Machine-learning estimates, not calculations

Nb(110) on MgCO3(10−14) (calcite structure) by ML-r2SCAN+rVV10 (remark: this method failed a lab check: a work of adhesion's change between two substrates) -> work of separation 0.75 J m⁻²
PbS(110) on NaCl(100) by ML-r2SCAN+rVV10 -> work of separation 0.29 J m⁻²